Estimates, from a fitted model

Columns: ML-estimated heat of formation [eV/atom]; ML-estimated bulk modulus [GPa]; ML-estimated polycrystalline Young's modulus [GPa]
Au3 F10 K1 -1.40 19 24
Ca2Ti2PbSiO10 -2.92 120 140
YGe2 -0.66 76 90
Li1 O4 Tc1 -1.70 28 40
Al7S10 -1.31 100 140
Cs2Pb(NH2)6 -0.22 18 24
Gd3 La2 Na3 S18 Tm6 -2.21 64 78
La3 Pd1 -0.47 38 35
Fe1 S4 Sb1 -0.35 41 65
Na1 S1 Tl1 (Pnma) -0.76 20 26
NbGa1.58Cu0.42 -0.38 160 230
B2 Ba1 Mg1 O5 -3.02 70 76
Nb1 Ni2 (P6_3/mmc) -0.24 200 210
Pr6SO12 -3.42 130 130
Al1 Br7 S1 -0.62 8 12
TiC0.126B0.014N0.77 -1.69 280 450
La1 O3 Sm1 (C2/c) -3.77 140 160
I2 Pt1 -0.16 22 27
Br9 Ce1 In3 O29 Rb1 -0.52 24 36
Ba1 Cu1 P1 Sb2 -0.58 55 73
Ga2Lu (P6/mmm) -0.64 80 130
Ag1 Ce1 F4 -3.36 80 72
Rb2P2O4 -2.19 24 31
Li3InN2 -0.49 90 170